| Crystal | Functional | Remark | Electron barrier [eV] |
|---|---|---|---|
| 1L InSe on a Zn(10-10) electrode | ML-r2SCAN+rVV10 with HSE06 band edges | this method failed a lab check | 0.24 |
| monolayer PtS2 on VN(100) | ML-r2SCAN+rVV10 with HSE06 band edges | this method failed a lab check | 0.65 |
| 1L BiOBr on a CuZn(110) electrode | ML-r2SCAN+rVV10 with HSE06 band edges | this method failed a lab check | -0.25 |
| monolayer ZrS2 on TiC(100) | ML-r2SCAN+rVV10 with HSE06 band edges | this method failed a lab check | 0.30 |